# Learned estimates of DFT results for known or invented materials

1. Hf(SeO3)2 [P21/c], (11-1) surface, from the bulk band edges: ML-HSE06 CBM depth below vacuum 2.94 eV
2. (01-18) Cr1 Ga1 O3 surface [R-3c, No. 167], from the bulk band edges: ML-HSE06 CBM depth below vacuum 3.19 eV